Please note that all values here are machine-learned estimates of the indicated method's results, not actual calculations or measurements. Some random noise has been added.

Here the relaxed film-substrate work of separation for W(110) on B-ended HfB2(0001) (aluminium diboride structure) with 12.9 B atoms per square nanometre trapped beneath the film (remark: this method has passed no lab check, and failed one on pairs that react) is given by estimated r2SCAN+rVV10 as about 4.1 J/m².
The work of separation after relaxation obtained with estimated r2SCAN+rVV10 for Pt(001) on fluorite-type SrF2(111) with 2.6e14 O atoms per square centimetre trapped beneath the film (remark: this method failed a lab check: a work of adhesion's change between two substrates) is about 0.76 J/m².
Here the relaxed separation work for a layer of Pb(001) on a substrate of WSi2(110) (molybdenum disilicide structure) with F impurities at 9.2e14 cm⁻² sandwiched between them (remark: this method has passed no lab check, and failed one on pairs that react) is given by estimated r2SCAN+rVV10 as about 0.84 J/m2.
In estimated r2SCAN+rVV10, the interfacial work of separation (both surfaces relaxed, impurity retained by the one that binds it more strongly) associated with Rh(111) in contact with β-NaFeO2-type LiGaO2(010) across an interface containing S impurities at 7.5e14 cm⁻² (remark: this method failed a lab check: a work of adhesion's change between two substrates) is 0.60 J/m².
Evaluating the relaxed separation work for Ta(110) bonded to rhombohedral trifluoride-type AlF3(01-12) with 8.3 C atoms per square nanometre in between (remark: not checked against measurements) with estimated r2SCAN gives 0.7 J/m2.
For the relaxed work of adhesion for Al3Sc(111) on FeB-type HfSi(210) with 4.7 atoms/nm² of Cl trapped beneath the film (remark: this method has passed no lab check, and failed one on pairs that react), the estimated r2SCAN+rVV10 value is 0.7 J/m².
The estimated r2SCAN relaxed work of adhesion for Mg(0001) on Mo2C(111) (ζ-Fe2N structure) with 3.1e14 atoms/cm² of H trapped beneath the film (remark: not checked against measurements) is 2.3 J/m2.
